{"compound": "BiAgF4", "space_group": "P-6", "method": "ML-TASK", "estimated band gap [eV]": 4.5}
{"compound": "Mg4In3Sc", "space_group": "P4/mmm", "method": "ML-r2SCAN meta-GGA", "estimated band gap [eV]": 0.0}
{"compound": "ordered TlBr0.2I0.8", "space_group": "R-3m", "method": "ML-r2SCAN+rVV10", "estimated band gap [eV]": 2.2}
{"compound": "La6InSn", "space_group": "P4/mmm", "method": "ML-r2SCAN meta-GGA", "estimated band gap [eV]": 0.0}
{"compound": "SrH2Se2O8", "space_group": "P21/c", "method": "ML-r2SCAN meta-GGA", "estimated band gap [eV]": 4.6}
{"compound": "LiY2Co2", "space_group": "P6/mmm", "method": "ML-DFT (PBEsol)", "estimated band gap [eV]": 0.0}
{"compound": "AuC", "space_group": "Cmmm", "method": "ML-r2SCAN meta-GGA", "estimated band gap [eV]": 0.0}
{"compound": "MgCoCrO4", "space_group": "P4122", "method": "ML-TASK", "estimated band gap [eV]": 1.1}
{"compound": "HgCoS2", "space_group": "Pmc21", "method": "ML-r2SCAN meta-GGA", "estimated band gap [eV]": 0.7}
{"compound": "Ba2NiZrH2O4", "space_group": "P4/mbm", "method": "ML-r2SCAN meta-GGA", "estimated band gap [eV]": 1.7}
{"compound": "TaNi4B2", "space_group": "Cmmm", "method": "ML-r2SCAN meta-GGA", "estimated band gap [eV]": 0.0}
{"compound": "Sc4BiSb3", "space_group": "R-3", "method": "ML-r2SCAN+rVV10", "estimated band gap [eV]": 0.0}
{"compound": "Cs2PuCl4F2", "space_group": "Cm", "method": "ML-r2SCAN+rVV10", "estimated band gap [eV]": 1.3}
{"compound": "KLaAl3CuO7", "space_group": "Cmcm", "method": "ML-r2SCAN+U", "estimated band gap [eV]": 3.0}
{"compound": "Sr2Sc2Se5", "space_group": "C2/m", "method": "ML-r2SCAN meta-GGA", "estimated band gap [eV]": 1.5}
{"compound": "Sr9Np3Zn4O22", "space_group": "P1", "method": "ML-r2SCAN meta-GGA", "estimated band gap [eV]": 1.7}